Neural-network predictions for possibly hypothetical materials

Compound  Symmetry  Case  Method  Remark  Result
a-SiZrO4 on a germanium substrate  -  -  ML-r2SCAN with hybrid band edges  a learned potential made the glass; this method failed a lab check  electron barrier 3.07 eV
LiCa2Mg2AlN4  P21/c  -  ML-r²SCAN  -  shear modulus 85 GPa
P42/mnm MgF2(100) on Cmcm NbB(010)  -  -  ML-r2SCAN+rVV10  this method failed a lab check  work of separation 1.24 J/m²
In0.1875Ga0.8125As0.5625P0.4375/AlAs0.8125P0.1875 on Al0.4375Ga0.5625As(001)  -  -  ML-HSE06+SOC  this method failed a lab check  electron barrier from the first layer into the second -0.03 eV
interface between lead(111) and V-terminated vanadium aluminum carbide (0001) (211 MAX type)  -  -  ML-r2SCAN+rVV10  this method failed a lab check  work of separation 2.72 J/m²
KInSiTe4  I222  temperature: 300  ML-r²SCAN  -  mean lattice thermal conductivity with one isotope of each element at 300 K by the Boltzmann equation in r2SCAN 0.72 W/(m K)
intermetallic Ta3Al  Pm-3n  (321) slab  ML-PBEsol  -  work function 4.06 eV
Sc9Fe3O2  P-3m1  -  ML-r2SCAN, quasi-harmonic to first order  -  mean linear thermal expansion at 300 K by r2SCAN 11.0 10⁻⁶/K
SrAsSe3  P21/c  substitutional Sb impurity at the Se site  ML-r2SCAN+rVV10 with HSE06 band edges  further charges may be stable  transition level above valence band (0/-1) 1.25 eV
platinum rhodium telluride PtRh5Te8  F-43m  -  ML-PBEsol  -  formation energy -0.34 eV/atom
In0.9375Al0.0625As0.9375Sb0.0625/MgSe0.9375Te0.0625 on CdSe0.875Te0.125(001)  -  -  ML-HSE06+SOC  this method failed a lab check  hole barrier from the first layer into the second 1.45 eV
glassy IGO (Ga:In = 90:10)  -  -  ML-r2SCAN+rVV10  a learned potential made the glass  formation energy -1.98 eV/atom